# Neural-network predictions for real and hypothetical materials

Ta(110) on CaMoO4(001) (scheelite structure) by ML-r²SCAN+rVV10 (remark: this method failed a lab check) -> work of separation 2.39 J/m²
MnFe2Rh3(10-10) slab (P3, #143) by ML-DFT (r2SCAN) -> surface energy 2.23 J/m2
Ca4SnN4(-113) slab (P-1, #2) by ML-r²SCAN+U -> ionization energy 3.25 eV
amorphous Ag25S75 by ML-r²SCAN+rVV10 (remark: a learned potential made the glass) -> density 3.91 g/cm³
CrW3S8(11-24) slab (P-6m2, #187) by ML-r²SCAN+rVV10 -> surface energy 1.48 J/m2
Ba3Pt7Au8 (Cmmm), (110) surface by ML-DFT (r2SCAN) -> work function 3.89 eV
Ti4WSi5As5(001) slab (C2, #5) by ML-DFT-PBEsol -> work function 4.85 eV
TiO2 (110) (P42/mnm) deposited on tetragonal Ba2ZrO4 (001) by ML-r²SCAN+rVV10 with HSE06 band edges -> valence offset (film less substrate) -1.69 eV
monolayer GaS on NbC(100) by ML-r²SCAN+rVV10 with HSE06 band edges (remark: this method failed a lab check) -> electron barrier 0.29 eV
interface between RuIr and a-HfO2 by ML-DFT (r2SCAN) (remark: a learned potential made the glass) -> unrelaxed work of separation 2.10 J/m²
non-crystalline Hf–Y–Si–O–N (30.3 at.% Hf, 3.6 at.% Y, 2.2 at.% Si, 51.1 at.% O and 12.8 at.% N) by ML-r²SCAN+rVV10 (remark: a learned potential made the glass) -> density 8.92 g/cm³
Ti2AuO (Cmcm, #63), neutral point defect Va_Au, Au-rich by ML-DFT (r2SCAN) -> defect formation energy 1.88 eV
CdMg2Sc2O6 (Cmcm, #63) by ML-DFT (r2SCAN) -> bulk modulus 157 GPa
ordered CuIn0.5Al0.5Te2 (I-42m, #121), copper vacancy (Va_Cu) diffusion, ion charge: 1, path: the easiest by ML-r²SCAN+rVV10 on a learned potential's paths -> migration barrier 0.91 eV
Sc3Zr5Ge3P5S32Cl2 (P1, #1) by ML-hybrid DFT (HSE06) -> predicted band gap 2.64 eV
amorphous Hf49Ba32Cu12Nb7 oxynitride with 42% N by ML-r²SCAN+rVV10 (remark: a learned potential made the glass) -> density 7.28 g/cm³